Surrogate-model predictions

According to estimated HSE06, In on the Ga sublattice with the Lu-on-Ga substitution as its nearest neighbour in β-Ga2O3 (C2/m) has a binding energy at E_F = the host's own trapped hole's level of -0.02 eV.
At the surrogate HSE06 level, S substituting for C next to a Be interstitial in 4H-SiC (P63mc) shows a binding energy (positive if they attract) (between neutral defects) of 0.77 eV.
According to estimated HSE06, K substituting for Al as a nearest neighbour of the Re_Al substitutional defect in alpha-Al2O3 (R-3c) has an energy released by the reaction K_Al(-2) + Re_Al(0) → K_Al–Re_Al(-2) of 0.31 eV.